| Formula | Functional | Remark | Formation energy [eV/atom] |
|---|---|---|---|
| amorphous Al39Si26Hf23Sc12 oxide | ML-r2SCAN+rVV10 | a learned potential made the glass | -3.3 |
| Ge0.23As0.34Sb0.23Te0.2 glass | ML-r2SCAN+rVV10 | a learned potential made the glass | 0.1 |
| Ge0.13As0.14Sb0.08Se0.65 glass | ML-r2SCAN+rVV10 | a learned potential made the glass | -0.1 |
| amorphous Ge68N32 at 2.833 g/cm³ | ML-r2SCAN+rVV10 | a learned potential made the glass | 0.1 |
| La0.75Ga0.2Al0.05O1.5 glass | ML-r2SCAN+rVV10 | a learned potential made the glass | -3.4 |
| Ga0.33Ta0.14Ge0.14S0.39 glass | ML-r2SCAN+rVV10 | a learned potential made the glass | -0.5 |
| Zn0.72Zr0.16Te0.12O1.28 glass | ML-r2SCAN+rVV10 | a learned potential made the glass | -2.0 |
| tellurium lithium barium oxynitride glass (Li/(Te+Li+Ba) = 0.27, Ba/(Te+Li+Ba) = 0.25, N/(N+O) = 0.11) | ML-r2SCAN+rVV10 | a learned potential made the glass | -1.8 |
| C-H glass (47 at.% H, balance C, mass density 1.887 g cm⁻³) | ML-r2SCAN+rVV10 | a learned potential made the glass | 0.1 |
| amorphous Fe80B9N11 | ML-r²SCAN | a learned potential made the glass | 0.0 |
| Zr0.41Ti0.3Al0.21Si0.08O1.895 glass | ML-r2SCAN+rVV10 | a learned potential made the glass | -3.4 |
| amorphous Hf81Sc13Fe6 oxide | ML-r2SCAN+rVV10 | a learned potential made the glass | -3.7 |
| La0.62Sn0.17Zr0.11W0.1O1.79 glass | ML-r2SCAN+rVV10 | a learned potential made the glass | -3.2 |
| P0.86Al0.14O2.36 glass | ML-r2SCAN+rVV10 | a learned potential made the glass | -2.4 |
| Ga0.04Te0.18Se0.78 glass | ML-r2SCAN+rVV10 | a learned potential made the glass | 0.0 |
| Ge0.38As0.17Sb0.06Se0.39 glass | ML-r2SCAN+rVV10 | a learned potential made the glass | -0.1 |
| amorphous Mg60Zr28Si12 oxide | ML-r2SCAN+rVV10 | a learned potential made the glass | -3.2 |
| amorphous Zn66Mn25Al9 oxide | ML-r2SCAN+rVV10 | a learned potential made the glass | -1.9 |
| Ta0.61Ti0.27Sr0.12O2.185 glass | ML-r2SCAN+rVV10 | a learned potential made the glass | -3.2 |
| amorphous Si70Zr24Sc6 oxynitride with 36% N | ML-r2SCAN+rVV10 | a learned potential made the glass | -2.4 |
| S0.52O0.48 glass | ML-r2SCAN+rVV10 | a learned potential made the glass | -1.0 |
| Ta0.59Zn0.36Se0.05 glass | ML-r2SCAN+rVV10 | a learned potential made the glass | 0.1 |
| Ti0.16Si0.11Se0.73 glass | ML-r2SCAN+rVV10 | a learned potential made the glass | -0.6 |
| amorphous Hf55Ti32Fe13 oxide | ML-r2SCAN+rVV10 | a learned potential made the glass | -3.4 |
| Ge0.23Se0.29S0.48 glass | ML-r2SCAN+rVV10 | a learned potential made the glass | -0.2 |
| P0.44C0.56 glass (mass density 2.791 g cm⁻³) | ML-r2SCAN+rVV10 | a learned potential made the glass | 0.3 |
| aluminum hafnium gallium oxynitride glass (Hf/(Al+Hf+Ga) = 0.32, Ga/(Al+Hf+Ga) = 0.19, N/(N+O) = 0.32) | ML-r2SCAN+rVV10 | a learned potential made the glass | -2.5 |
| Sn0.75Te0.25O2 glass | ML-r2SCAN+rVV10 | a learned potential made the glass | -1.6 |
| Ni0.62Co0.3Ga0.08 glass | ML-r²SCAN | a learned potential made the glass | 0.0 |
| La0.78Fe0.1B0.12 glass | ML-r²SCAN | a learned potential made the glass | 0.0 |
| hafnium silicon zirconium oxynitride glass (Si/(Hf+Si+Zr) = 0.16, Zr/(Hf+Si+Zr) = 0.14, N/(N+O) = 0.14) | ML-r2SCAN+rVV10 | a learned potential made the glass | -3.3 |
| Ti0.26Sn0.13Se0.61 glass | ML-r2SCAN+rVV10 | a learned potential made the glass | -0.9 |